Rough figures, taken from calculations and perturbed at random.

Question: For the 2D heterostructure PtSeS/PdSe2, what is the electron barrier from the lower sheet into the upper in approximate r2SCAN+rVV10 with HSE06 band edges? Answer: about -0.47 eV.
This section concerns the 2D heterostructure SnSb2Te4/InSe, whose electron barrier from the lower sheet into the upper in approximate r2SCAN+rVV10 with HSE06 band edges is -0.5 eV.
Applied to HfSe2 on Mo0.5W0.5Te2, approximate r2SCAN+rVV10 with HSE06 band edges gives the electron barrier from the lower sheet into the upper as -0.6 eV.
Approximate r2SCAN+rVV10 with HSE06 band edges electron barrier from the lower sheet into the upper for the 2D heterostructure ZnPS3/PbI2: 1.19 eV.
For the 2D heterostructure PdS2/MoTe2, we find the approximate r2SCAN+rVV10 with HSE06 band edges electron barrier from the lower sheet into the upper to be about -0.09 eV.
As for the 2D heterostructure MgPSe3/BiTeBr, the electron barrier from the lower sheet into the upper with approximate r2SCAN+rVV10 with HSE06 band edges comes out at 1.91 eV.
In approximate r2SCAN+rVV10 with HSE06 band edges, the electron barrier from the lower sheet into the upper associated with the 2D heterostructure Sb2Te2Se/SiH is -1.58 eV.
The short answer is that the approximate r2SCAN+rVV10 with HSE06 band edges electron barrier from the lower sheet into the upper for SiH on SnSe2 (remark: unreliable, as it has next to no gap) is 2.67 eV.
In this work, the electron barrier from the lower sheet into the upper for PtSe2 on SnSe2 at the approximate r2SCAN+rVV10 with HSE06 band edges level is about 0.9 eV.
In this work, the electron barrier from the lower sheet into the upper for the 2D heterostructure SnS/ZrS2 (remark: unreliable, as it has next to no gap) at the approximate r2SCAN+rVV10 with HSE06 band edges level is 1.47 eV.
The predicted electron barrier from the lower sheet into the upper for TeO2 on SnS2, using approximate r2SCAN+rVV10 with HSE06 band edges, is 1.64 eV.
The short answer is that the approximate r2SCAN+rVV10 with HSE06 band edges electron barrier from the lower sheet into the upper for the 2D heterostructure Mg(OH)2/PbFI is about 3.15 eV.
Within the approximate r2SCAN+rVV10 with HSE06 band edges approximation, the electron barrier from the lower sheet into the upper for MoSeTe on CdI2 takes the value about 0.20 eV.
Going by approximate r2SCAN+rVV10 with HSE06 band edges, the electron barrier from the lower sheet into the upper for the 2D heterostructure InSe/Bi2Te2S should be about 1.0 eV.
With exchange and correlation described by approximate r2SCAN+rVV10 with HSE06 band edges, the electron barrier from the lower sheet into the upper for WTe2 on ZrS2 (remark: unreliable, as it has next to no gap) is 1.11 eV.
For Mo0.25W0.75Te2 on MoSTe, the electron barrier from the lower sheet into the upper expected from approximate r2SCAN+rVV10 with HSE06 band edges is -0.5 eV.
In the approximate r2SCAN+rVV10 with HSE06 band edges description of PtS2 on MoSTe, the electron barrier from the lower sheet into the upper is -1.47 eV.
